ML-r²SCAN+rVV10 predicts that SrIn₂Se₄ [No. 70] has a bulk modulus K of 34.4 GPa. ML-r²SCAN+rVV10 predicts that amorphous Ga42Sn43S15 oxide (remark: a learned potential made the glass) has a mass density ρm of 5.44 g/cm³.